Task: estimate the ML-r2SCAN+U result for triclinic MoO₇V₂ (space group P-1, triclinic).
Answer: mean electron effective mass 2.62 electron masses

Task: estimate the ML-r2SCAN meta-GGA result for triclinic HfN₄Sr₄ (space group P-1, triclinic).
Answer: mean electron effective mass 0.40 electron masses

Q: What does ML-r2SCAN+U give for hexagonal FMn₃O₁₂Sr₅ (space group P6₃/m, hexagonal)?
A: The mean electron effective mass is 10.5 electron masses.

Task: estimate the ML-r2SCAN+rVV10 result for C24H28LiN8PrS4 (space group I-4).
Answer: mean electron effective mass 5.7 electron masses

Q: What does ML-r2SCAN+rVV10 give for orthorhombic OSb₂Te₂ (space group Pnma, orthorhombic)?
A: The mean electron effective mass is 0.230 electron masses.

Q: What does ML-r2SCAN meta-GGA give for monoclinic Ba₂F₈Hg (space group C2/m, monoclinic)?
A: The mean electron effective mass is 16.0 electron masses.

Q: What does ML-r2SCAN meta-GGA give for tetragonal ILaNa₂O₆ (space group P-4m2, tetragonal)?
A: The mean electron effective mass is 0.70 electron masses.

Task: estimate the ML-r2SCAN meta-GGA result for monoclinic CaH₂O₇P₂ (space group C2/c, monoclinic).
Answer: mean electron effective mass 0.52 electron masses

Q: What does ML-r2SCAN meta-GGA give for Ba2PdZrO6 (space group Fm-3m)?
A: The mean electron effective mass is 0.45 electron masses.

Task: estimate the ML-r2SCAN+rVV10 result for monoclinic Al₄H₇N₇OZn (space group P2₁, monoclinic).
Answer: mean electron effective mass 0.45 electron masses

Task: estimate the ML-r2SCAN meta-GGA result for monoclinic Al₂CaO₆Si (space group Cc, monoclinic).
Answer: mean electron effective mass 0.45 electron masses

Q: What does ML-r2SCAN meta-GGA give for orthorhombic CuMn₂S₄Y (space group Cmcm, orthorhombic)?
A: The mean electron effective mass is 1.00 electron masses.

Task: estimate the ML-r2SCAN+rVV10 result for trigonal I₆PuTl₂ (space group P-31m, trigonal).
Answer: mean electron effective mass 11.7 electron masses

Task: estimate the ML-r2SCAN+rVV10 result for monoclinic C₁₀H₆Cl₂ (space group Cc, monoclinic).
Answer: mean electron effective mass 4.0 electron masses

Q: What does ML-r2SCAN+rVV10 give for orthorhombic Ba₂SiSr₂Te₂ (space group I2₁2₁2₁, orthorhombic)?
A: The mean electron effective mass is 0.44 electron masses.

Q: What does ML-r2SCAN meta-GGA give for hexagonal BeCa₂N₃O₃Sc₃ (space group P6₃mc, hexagonal)?
A: The mean electron effective mass is 0.70 electron masses.

Task: estimate the ML-r2SCAN meta-GGA result for monoclinic O₅SZr (space group C2/c, monoclinic).
Answer: mean electron effective mass 2.23 electron masses

Q: What does ML-r2SCAN meta-GGA give for Cs2SrV2O7 (space group C2/c)?
A: The mean electron effective mass is 8.7 electron masses.

Task: estimate the ML-r2SCAN+rVV10 result for tetragonal In₂PdSe₄ (space group I4/m, tetragonal).
Answer: mean electron effective mass 0.73 electron masses

Q: What does ML-r2SCAN meta-GGA give for monoclinic Al₂Cu₂SSe₃ (space group C2, monoclinic)?
A: The mean electron effective mass is 0.205 electron masses.

Task: estimate the ML-r2SCAN+U+rVV10 result for Rb4MnBr3Cl3 (space group P-1).
Answer: mean electron effective mass 0.46 electron masses

Q: What does ML-r2SCAN+rVV10 give for orthorhombic CsMg₅P₅Te₂Th₂ (space group Pbam, orthorhombic)?
A: The mean electron effective mass is 0.56 electron masses.

Q: What does ML-r2SCAN meta-GGA give for Mg2SeO5 (space group C2/c)?
A: The mean electron effective mass is 0.54 electron masses.

Task: estimate the ML-r2SCAN meta-GGA result for orthorhombic CuSe₂Y (space group Pnma, orthorhombic).
Answer: mean electron effective mass 0.76 electron masses

Task: estimate the ML-r2SCAN meta-GGA result for hexagonal Si₂Te₃ (space group P6₁22, hexagonal).
Answer: mean electron effective mass 0.86 electron masses

Q: What does ML-r2SCAN meta-GGA give for rhombohedral Cu₃O₆Rh (space group R3, rhombohedral)?
A: The mean electron effective mass is 1.84 electron masses.

Task: estimate the ML-r2SCAN+rVV10 result for triclinic GaH₂₂N₁₀Pt (space group P-1, triclinic).
Answer: mean electron effective mass 1.61 electron masses

Q: What does ML-HSE06+SOC give for triclinic Cu₂MnSSe₃Sn (space group P1, triclinic)?
A: The mean electron effective mass is 0.163 electron masses.

Task: estimate the ML-r2SCAN meta-GGA result for AgMoO2 (space group C2/m).
Answer: mean electron effective mass 0.69 electron masses

Q: What does ML-r2SCAN+rVV10 give for TbSCl (space group P21/c)?
A: The mean electron effective mass is 1.13 electron masses.

Q: What does ML-r2SCAN meta-GGA give for tetragonal CrGeMoO₆ (space group P-42₁m, tetragonal)?
A: The mean electron effective mass is 2.41 electron masses.

Q: What does ML-r2SCAN, without spin-orbit coupling, over all directions give for La4VRe5O26 (space group P63cm)?
A: The mean electron effective mass is 17.2 electron masses.